Surrogate-model predictions for possibly hypothetical materials (not first-principles results):

Calculations on the Al2O3 (100) [C2/m]/RbF (100) [Fm-3m] interface with ML-r2SCAN+rVV10 (remark: this method failed a lab check) yield a work of separation of 0.54 J/m².

Calculations on Y2SbPdAuS (Pna21) with ML-HSE06 yield an estimated band gap of 0.06 eV.

With ML-r2SCAN+U, we obtain for CsTl2MnBr5 (I4/mcm) a hole mass of 1.50 m_e.

With ML-r2SCAN+rVV10, we obtain for ordered KLiCeSe1.5S1.5 (P3m1) a formation energy of -1.76 eV per atom.

With ML-HSE06+D3, we obtain for Ba2PbO3 (P-1) a formation energy of -2.21 eV per atom.

Calculations on BaPb3Hf2Tc2O12 (P4/mmm) with ML-r2SCAN yield a bulk modulus of 171 GPa.

Calculations on (Sn,Nd)O_x-inserted amorphous SiO2/HfO2 (inserted cations: 75% Sn, 25% Nd) with ML-r2SCAN (remark: a learned potential made the glass; this method failed a lab check; the HfO2 is largely crystalline) yield a threshold shift of -0.168 V.

Calculations on an isolated Ga solute atom in Sb (R-3m) with ML-r2SCAN+rVV10 yield a heat of solution from its element of 0.24 eV.

With ML-HSE06 + spin-orbit coupling, we obtain for the In0.0625Ga0.9375P0.125Sb0.875/In0.375Al0.625As0.875Sb0.125 heterojunction grown on GaSb(001) (remark: this method failed a lab check) a hole barrier from the first layer into the second of 0.55 eV.

With ML-r2SCAN+rVV10, we obtain for InH24C15N7O7 (P-1) (at 300 K) an isotopically pure lattice thermal conductivity of 1.47 W/(m K).

Calculations on RbGeAs (R3m) with ML-r2SCAN+rVV10 yield a hole mass of 0.40 m_e.

With ML-r2SCAN, we obtain for a Vac(Sc)^{0} center in ScVCu4Al2 (I4_1/amd) (Sc-rich) a formation energy of 2.07 eV.

With ML-r2SCAN with hybrid band edges, we obtain for the a-Sn0.9Ge0.1O1.1/4H-SiC interface (remark: a learned potential made the glass; this method failed a lab check) an electron barrier of -1.08 eV.

With ML-r2SCAN, we obtain for the (013) surface of CuPdO2 (Pmmm) a work function of 5.36 eV.

Calculations on an amorphous SiO2/HfO2 gate stack with PaO_x dipole layer with ML-r2SCAN (remark: a learned potential made the glass; this method failed a lab check; the HfO2 is largely crystalline) yield a threshold shift of -0.213 V.

With ML-r2SCAN, we obtain for the Mo3Ru/a-SiO2 interface (remark: a learned potential made the glass; this method failed a lab check) an effective work function of 4.10 eV.